beta-Ba2TiO4, O-site Sn, in the growth that favours it most by ML-r²SCAN with HSE06 band edges (remark: further charges may be stable) => defect formation energy at mid-gap 2.92 eV
AgMg2AlTe4 (I-42m), F on Te's site by an ML model of the study of a defect (r²SCAN+rVV10, against HSE06's band edges, with one trapped carrier's self-interaction removed) (remark: further charges may be stable) => energy of formation of the defect with the Fermi energy at the gap centre, in the growth limit that favours it 2.34 eV
monoclinic IrAs2 (P21/c, no. 14), As-site Si, in the growth that favours it most by ML-r²SCAN with HSE06 band edges (remark: further charges may be stable) => defect formation energy at mid-gap 0.32 eV
triclinic Sc17Ir6ReO36 (P1, no. 1), interstitial Re by an ML model of the study of a defect (r²SCAN, against HSE06's band edges) (remark: further charges may be stable) => energy of formation of the defect with the Fermi energy at the gap centre, in the growth limit that favours it 5.89 eV
hexagonal KZnAs (P-6m2, no. 187), As-site Ge by an ML model of the study of a defect (r²SCAN, against HSE06's band edges) (remark: further charges may be stable) => energy of formation of the defect with the Fermi energy at the gap centre, in the growth limit that favours it 0.36 eV
orthorhombic SrFe2O4 (Pnma, no. 62), O-site N, in the growth that favours it most by ML-r²SCAN with HSE06 band edges (remark: further charges may be stable) => defect formation energy at mid-gap 2.62 eV
tetragonal Be3Al2Si3As8 (P-4, no. 81), Si-site Ge by an ML model of the study of a defect (r²SCAN, against HSE06's band edges) (remark: further charges may be stable) => energy of formation of the defect with the Fermi energy at the gap centre, in the growth limit that favours it 0.00 eV
orthorhombic BeBi2S4 (Pnma, no. 62), interstitial Cl atom by an ML model of the study of a defect (r²SCAN+rVV10, against HSE06's band edges) (remark: further charges may be stable) => energy of formation of the defect with the Fermi energy at the gap centre, in the growth limit that favours it 1.73 eV
hexagonal BaGeSO6 (P-6c2, no. 188), interstitial Si atom, in the growth that favours it most by ML-r²SCAN with HSE06 band edges (remark: further charges may be stable) => defect formation energy at mid-gap 5.37 eV
orthorhombic LiCuAl2S4 (Pmn21, no. 31), S-site As, in the growth that favours it most by ML-r²SCAN with HSE06 band edges (remark: further charges may be stable) => defect formation energy at mid-gap 0.87 eV
β-SrGe(PO4)2, interstitial O, in the growth that favours it most by ML-r²SCAN with HSE06 band edges (remark: further charges may be stable) => defect formation energy at mid-gap 3.27 eV
tetragonal HfTi2Ni4Sb4 (P-4, no. 81), antisite Ni on the Hf sublattice, in the growth that favours it most by ML-r²SCAN with HSE06 band edges (remark: further charges may be stable) => defect formation energy at mid-gap 1.94 eV
orthorhombic LiCa2GaTe4 (Cmc21, no. 36), Te-site vacancy, in the growth that favours it most by ML-r²SCAN+rVV10 with HSE06 band edges (remark: further charges may be stable) => defect formation energy at mid-gap 1.91 eV
Bi6Ti3TeO18 (P1), Nb on Ti's site, in the growth that favours it most by ML-r²SCAN with HSE06 band edges (remark: further charges may be stable) => defect formation energy at mid-gap 0.41 eV
SiS2 (Ibam), Ti on Si's site, in the growth that favours it most by ML-r²SCAN+rVV10 with HSE06 band edges (remark: further charges may be stable) => defect formation energy at mid-gap 0.89 eV
monoclinic ordered Cd0.5Zn0.5Te (Cm, no. 8), Cd-site C, in the growth that favours it most by ML-r²SCAN+rVV10 with HSE06 band edges (remark: further charges may be stable) => defect formation energy at mid-gap 3.47 eV
Na2Ge3P3 (C2/m), C on P's site, in the growth that favours it most by ML-r²SCAN with HSE06 band edges (remark: further charges may be stable) => defect formation energy at mid-gap 2.10 eV
orthorhombic LiBr·H2O (Cmcm, no. 63), antisite Br on the O sublattice, in the growth that favours it most by ML-r²SCAN with HSE06 band edges (remark: further charges may be stable) => defect formation energy at mid-gap 3.09 eV
LiGeBO4 (I-4), Mg on Li's site, in the growth that favours it most by ML-r²SCAN with HSE06 band edges (remark: further charges may be stable) => defect formation energy at mid-gap 0.26 eV
rhombohedral Ba3Y4O9 (R-3m, no. 166), Y-site Mg, in the growth that favours it most by ML-r²SCAN with HSE06 band edges (remark: further charges may be stable) => defect formation energy at mid-gap 0.10 eV
cubic Bi3Al5O12 (Ia-3d, no. 230), Bi-site Sn, in the growth that favours it most by ML-r²SCAN with HSE06 band edges (remark: further charges may be stable) => defect formation energy at mid-gap 1.73 eV
SiSeS (P21/c), Fe on Si's site by an ML model of the study of a defect (r²SCAN+rVV10, against HSE06's band edges, with one trapped carrier's self-interaction removed) (remark: further charges may be stable) => energy of formation of the defect with the Fermi energy at the gap centre, in the growth limit that favours it 0.81 eV
trigonal YSc2N3 (P-3m1, no. 164), Y-site Hf, in the growth that favours it most by ML-r²SCAN with HSE06 band edges (remark: further charges may be stable) => defect formation energy at mid-gap -1.09 eV
tetragonal RaLa2PdO5 (P4/mbm, no. 127), La-site vacancy, in the growth that favours it most by ML-r²SCAN with HSE06 band edges (remark: further charges may be stable) => defect formation energy at mid-gap -0.04 eV